Machine-learning estimates, not calculations

Formula & Theory & Remark & Work of separation [J/m²] \\
\hline
YPd$_3$(110) (Pm$\bar{3}$m)/Hf$_3$AlN(001) (Cmcm) & surrogate r²SCAN+rVV10 & - & 4.08 \\
Ta$_2$GaC(0001) (P6$_3$/mmc)/Sn(100) (I4$_1$/amd) & surrogate r²SCAN+rVV10 & - & 3.22 \\
Ir(100) (Fm$\bar{3}$m)/SrTa$_2$O$_6$(001) (Pnma) & surrogate r²SCAN+rVV10 & this method failed a lab check: work of separation & 1.46 \\
P63/mmc Hf2S(0001) on Fm-3m KI(100) & surrogate r²SCAN+rVV10 & this method failed a lab check: work of separation & 0.51 \\
interface between Pd(001) and YAlO$_3$(100) (orthorhombic perovskite type) & surrogate r²SCAN+rVV10 & this method failed a lab check: a work of adhesion's change between two substrates & 1.46 \\
YCuS$_2$(001) (Pnma)/Cs$_2$TeBr$_6$(111) (Fm$\bar{3}$m) & surrogate r²SCAN+rVV10 & - & 0.33 \\
TmTl(110) (Pm$\bar{3}$m)/NaN$_3$(01$\bar{1}$2) (R$\bar{3}$m) & surrogate r²SCAN+rVV10 & this method failed a lab check: work of separation & 1.15 \\
Ni(100) (Fm$\bar{3}$m)/ThTe(110) (Pm$\bar{3}$m) & surrogate r²SCAN+rVV10 & - & 3.18 \\
Fm-3m LuS(100) on P6/mmm SrPd5(0001) & surrogate r²SCAN+rVV10 & - & 3.09 \\
NdB$_3$O$_6$(10$\bar{1}$) (C2/c)/LaSF(101) (P4/nmm) & surrogate r²SCAN+rVV10 & - & 0.65 \\
Hf$_2$S(0001) (P6$_3$/mmc)/Pd$_2$Ge(10$\bar{1}$0) (P$\bar{6}$2m) & surrogate r²SCAN+rVV10 & - & 4.18 \\
Fe$_4$N(110) (Pm$\bar{3}$m)/LiZn(110) (Fd$\bar{3}$m) & surrogate r²SCAN+rVV10 & - & 2.34 \\